Neural-network predictions for real and hypothetical materials

Q: What does ML-r2SCAN shifted to the HSE06 gap give for HoPtF7 (space group P21/c, monoclinic)?
A: The n(589 nm) is 1.65.

Q: What does ML-r2SCAN shifted to the HSE06 gap give for BaSr3Y2Te2Se5 (space group P21/c, monoclinic)?
A: The n(589 nm) is 2.61.

Task: estimate the ML-r2SCAN+rVV10 shifted to the HSE06 gap result for KNaVS2I4 (space group Pc, monoclinic).
Answer: n(589 nm) 2.48

Task: estimate the ML-r2SCAN+rVV10 shifted to the HSE06 gap result for K2GaI3 (space group Immm).
Answer: n(589 nm) 2.12

Q: What does ML-r2SCAN shifted to the HSE06 gap give for Rb3PbCd2F9 (space group P-3m1, trigonal)?
A: The n(589 nm) is 1.58.

Task: estimate the ML-r2SCAN shifted to the HSE06 gap result for RbSrRhF6 (space group Imma, orthorhombic).
Answer: n(589 nm) 1.58

Task: estimate the ML-r2SCAN+rVV10 shifted to the HSE06 gap result for Cs3Ac2NpSe6 (space group C2/m, monoclinic).
Answer: n(589 nm) 2.34

Q: What does ML-r2SCAN shifted to the HSE06 gap give for Sr3Pb(CO3)4 (space group R32)?
A: The n(589 nm) is 1.72.